Approximate values: calculated results with some random noise added.

For Zn migration by the vacancy mechanism in Pt (Fm-3m, fcc, on Pt's site, paired with a vacancy of Pt), approximate DFT-r2SCAN gives the vacancy formation energy as about 0.08 eV.
For diffusion of the Ru_Ir-V_Ir complex in fcc Ir, the approximate DFT-r2SCAN vacancy formation energy is about 1.8 eV.
For diffusion of the Ag_Cu-V_Cu complex in fcc Cu, the vacancy formation energy expected from approximate DFT-r2SCAN is 0.99 eV.
When diffusion of the Ag_Cu-V_Cu complex in fcc Cu is treated with approximate DFT-r2SCAN, the vacancy formation energy is 1.12 eV.
Property: vacancy formation energy; system: diffusion of the Ag_Ni-V_Ni complex in fcc Ni; approximate DFT-r2SCAN value: about 1.7 eV.
